{"formula": "a-Al₀.₇₂Ti₀.₂₈Ox", "xc": "ML-r2SCAN+rVV10", "remark": "a learned potential made the glass", "tensile modulus [GPa]": 152}
{"formula": "a-Ge–As–Te–Se (17 at.% Ge, 13 at.% As, 7 at.% Te and 63 at.% Se)", "xc": "ML-r2SCAN+rVV10", "remark": "a learned potential made the glass", "tensile modulus [GPa]": 14}
{"formula": "a-Hf₀.₅₄Si₀.₂₁Ta₀.₁₇La₀.₀₈Ox", "xc": "ML-r2SCAN+rVV10", "remark": "a learned potential made the glass", "tensile modulus [GPa]": 109}
{"formula": "a-Al₀.₅₃Pb₀.₂Si₀.₁₈La₀.₀₉Ox", "xc": "ML-r2SCAN+rVV10", "remark": "a learned potential made the glass", "tensile modulus [GPa]": 77}
{"formula": "amorphous Si35S65", "xc": "ML-r2SCAN+rVV10", "remark": "a learned potential made the glass", "tensile modulus [GPa]": 13}
{"formula": "amorphous Hf44Al38Si18 oxide", "xc": "ML-r2SCAN+rVV10", "remark": "a learned potential made the glass", "tensile modulus [GPa]": 133}
{"formula": "amorphous Zn59Mo20La15Sn6 oxide", "xc": "ML-r2SCAN+rVV10", "remark": "a learned potential made the glass", "tensile modulus [GPa]": 78}
{"formula": "a-Ti-La-O-N (cation ratio Ti:La = 68:32, N/(N+O) = 0.37)", "xc": "ML-r2SCAN+rVV10", "remark": "a learned potential made the glass", "tensile modulus [GPa]": 117}
{"formula": "amorphous Sn96H4 at 2.404 g/cm³", "xc": "ML-r2SCAN+rVV10", "remark": "a learned potential made the glass", "tensile modulus [GPa]": 61}
{"formula": "a-In–Se (21 at.% In and 79 at.% Se)", "xc": "ML-r2SCAN+rVV10", "remark": "a learned potential made the glass", "tensile modulus [GPa]": 21}
{"formula": "a-Ti₀.₅Ge₀.₄₃Al₀.₀₇Ox", "xc": "ML-r2SCAN+rVV10", "remark": "a learned potential made the glass", "tensile modulus [GPa]": 84}
{"formula": "a-P-Si-O-N (cation ratio P:Si = 93:7, N/(N+O) = 0.42)", "xc": "ML-r2SCAN+rVV10", "remark": "a learned potential made the glass", "tensile modulus [GPa]": 108}